Estimated by a model fitted to DFT

We ran ML-predicted r2SCAN+rVV10 on B1 TbTe(100) on a CsCl-type HoRh(110) substrate and found that its work of separation is 1.46 J/m².
When trigonal AlPO4(10-10) on an orthorhombic Si2N2O(110) substrate is calculated with ML-predicted r2SCAN+rVV10, the work of separation is 1.61 J/m².